Estimates, from a fitted model

ML-estimated shear modulus [gigapascals]
K₃BaBi₂F₁₁, 19.7
Bi₃FePd₃, 22.3
Si₄Ni₄Sb₈, 46.4
HC₂O₂, 8.2
Br9Cl6Gd3K2W, 8.5
LiCd₂Pt, 29.4
MnSiC₅Br₃O₅, 7.0
Ge₃Rh₄O₁₂, 85
TiV₂RuW, 90
CsGaF₄, 19.3
Ti0.885Cr0.0784Rh0.0336O0.0018, 40.3
CrFeCoRh, 96
SmS2CP, 22.6
SnSiMo (Cmcm, #63), 118
MoC, 238
PtPd₄, 54